Estimates, from a fitted model

# ML-estimated energy gap [eV]; ML-estimated highest zone-center phonon frequency [THz]
KSbP2Te0.9S5.1: 2.40 16.2
B0.8Sb0.2CrS3: 1.31 24.3
In2Cu2GeSe6: 1.28 8.08
RbCdBO3: 3.72 37.7
GeY4S7: 2.39 11.1
KB2PSO9: 7.77 42.2
Cu0.5Si0.94Ge0.06Pb1.75S4: 1.71 18.8
ZnPtSe3 (P63/mmc, #194): 1.07 7.21
Sr3Sn2O5F4: 4.46 21.8
Ca2SrP2: 2.23 7.70
KYbBr3 (Pm-3m, #221): 2.64 5.08
K2LiI3: 5.68 5.69
CuGa0.65In0.35Se2: 1.36 7.46
Cs2WO1.53Cl4.47: 2.01 24.9
NaMgP: 1.88 9.93
Cs1.5Rb1.5TiF7: 4.53 18.3
Na5CoBr2N2: 1.86 22.6
SrSi(NbO4)2 (C2/m, #12): 3.76 32.6
Ag3SbS1.08Se1.92 (R3c): 1.70 8.63
K2Ga3CuS6: 2.44 12.3
ordered AgGa0.5Al0.5S2: 3.00 13.2
Bi4(OS)3: 1.23 14.2
LaSmV2O8: 3.43 26.7
Na0.11Rb0.89AsSe2: 1.83 8.45
AgBi0.95Pr0.05O3: 0.91 17.3
K0.02Na1.98PdC2: 2.16 56.3
Ca0.92Y0.08MnSi: 0.59 9.99
Sc2In3P3H12O18: 4.98 76.3
SbTeSe2I: 1.23 6.75
TlCdAsS3: 2.19 11.1
Cs5BiP4O12: 4.12 34.3
KNiZn2Br2O3 (R32, #155): 3.71 20.9